Estimates, from a fitted model

For each compound: ML-estimated refractive index; ML-estimated melting point T_m [K]
NH4MnF2.8Cl0.2: 1.5 591
Gd2Ti8Hg3Bi3O25: 2.5 1492
PbICl: 2.6 685
HoSeIO3: 1.9 1280
(NH4)2PdCl6: 1.8 415
NiS3C: 2.7 986
Dy4Zn3Br6O24: 1.8 947
MgS0.25Se0.75O4 [C2/m]: 1.6 1132
In5SnTeAs3: 3.7 928
Cs2Mg2S3O12: 1.5 1075
CdEu2Cl6 [Fm-3m, no. 225]: 1.8 963
Na4CuO3: 1.8 1272
Ge6Cl10O7: 1.6 451
Sr(HO)2: 1.6 1016
Hg0.9Cd0.1O: 2.5 857